Estimated by a model fitted to DFT

C [Fd-3m], Al_C-V_C pair [-1], diamond-cubic by ML-predicted HSE06 → diffusion barrier 8.24 eV
germanium, complex of the In-on-Ge substitution and substitutional Re on the Ge site at nearest-neighbour separation by ML-HSE06 → defect-pair binding energy for In_Ge(-1) + Re_Ge(+1) → In_Ge–Re_Ge(0) 0.68 eV
monoclinic HfO2 [P21/c], vacant hafnium site beside nitrogen on the oxygen site by surrogate HSE06 → binding energy of the -2 complex 2.39 eV
hexagonal La2O3, Ta occupying one La site as a nearest neighbour of the C_La substitutional defect by surrogate HSE06 (remark: shallow levels aren't counted) → -4/-5 charge-state transition energy above the VBM 4.7 eV
zinc-blende SiGe, interstitial O and a single O atom replacing Ge on neighbouring sites, an ordered alloy by ML-estimated HSE06 (remark: shallow levels aren't counted) → energy of the +1/0 transition above the valence band top 0.29 eV
2H-MoS2, Mn_Mo-N_S pair by ML-estimated HSE06 (remark: shallow levels aren't counted) → -1/-2 level below the conduction band minimum 0.04 eV
β-Ga2O3, Ta at a site normally held by Ga in the first coordination shell of the La_Ga substitutional defect by ML-estimated HSE06 → binding energy with pair and constituents neutral 0.17 eV
α-Al2O3, nearest-neighbour pair of C at a site normally held by O and a single Al vacancy by surrogate HSE06 → energy gain upon C_O(0) + v_Al(-3) → C_O–v_Al(-3) 0.4 eV
α-quartz SiO2, K on Si's site next to interstitial Fe by ML-HSE06 (remark: shallow levels aren't counted) → transition level above valence band (+3/+1) 0.02 eV
2H-WS2 [P63/mmc], Y on the W site beside S replacing a W atom by ML-predicted HSE06 → binding energy (positive if they attract) (Fermi level at the conduction band's bottom) 0.11 eV
ZrO2 [P42/nmc], Au interstitial, q = -1, tetragonal by ML-estimated HSE06 → migration enthalpy 1.32 eV
Hf0.5Zr0.5O2 in hafnia's polar orthorhombic form, with Hf and Zr in alternate (001) planes, single Mg atom replacing Hf adjacent to Ca on the Hf sublattice by ML-HSE06 → reaction energy gain for Ca_Hf(-2) + Mg_Hf(-2) → Ca_Hf–Mg_Hf(-4) -0.54 eV
wurtzite GaN, first-neighbour pair formed by P substituting for N and Sn at a site normally held by Ga by estimated HSE06 → neutral binding energy -0.06 eV
bixbyite In2O3, complex of one Hf atom in place of a host In atom and a single As atom replacing O at nearest-neighbour separation by ML-estimated HSE06 → binding energy (positive if they attract) (between neutral defects) 1.08 eV
c-Si, 1NN complex of one Co atom in an interstitial position with interstitial Mn by surrogate HSE06 → binding energy, neutral complex from neutral partners 0.75 eV
rock-salt MgO, nearest-neighbor pair of a V_Mg vacancy and the Mg vacancy by estimated HSE06 → binding energy of the complex formed via v_Mg(0) + v_Mg(0) → v_Mg–v_Mg(0) 1.71 eV
3C-SiC, Sn on C's site next to interstitial Mn by estimated HSE06 (remark: shallow levels aren't counted) → +2/+1 charge-state transition energy above the VBM 1.05 eV
wurtzite AlN [P63mc], substitutional Ge on the Al site next to the Sr_Al substitutional defect by ML-HSE06 (remark: shallow levels aren't counted) → transition level above valence band (+2/+1) 0.31 eV
CdTe [F-43m], vacancy-mediated Nb diffusion, zinc-blende, on Cd's site, paired with a vacancy of Cd, charge -1 by ML-predicted HSE06 → energy barrier for diffusion (excluding formation) 1.5 eV
zinc-blende GaAs [F-43m], O_As-Sc_Ga complex by surrogate HSE06 (remark: shallow levels aren't counted) → +1/-1 charge-state transition energy above the VBM 0.89 eV
ZB InP, O interstitial neighboring the vanadium interstitial by ML-estimated HSE06 hybrid DFT (remark: shallow levels aren't counted) → donor ionization energy (+/0) 0.04 eV
beta-Si$_3$N$_4$ [P6$_3$/m, no. 176], pair made of interstitial vanadium and a vacancy on the N sublattice by ML-estimated HSE06 → E$_b$ for ($\mathrm{V_{N}}$–$\mathrm{vanadium_{i}}$)$^{+3}$ formed from $\mathrm{V_{N}}^{+1}$ + $\mathrm{vanadium_{i}}^{+2}$ (positive means attraction) -0.48 eV
h-BN [P63/mmc], yttrium replacing a boron atom next to interstitial potassium by estimated HSE06 → pair binding energy at total charge +1 0.9 eV
zinc-blende ZnTe, Ta on Zn moving with a neighbouring V_Zn carrying total charge 0 by ML-estimated r2SCAN → migration barrier 1.64 eV